Learned estimates of DFT results (not first-principles results)

With ML-RPBE, we obtain for the (102) surface of Cs2Pd2Cd (P4/mmm) an adsorption energy of H by RPBE of -0.20 eV.
With ML-DFT (r2SCAN), we obtain for non-crystalline silicon strontium yttrium oxide (Si0.81Sr0.09Y0.1O1.86) (remark: a learned potential made the glass) a formation energy of -3.04 eV/atom.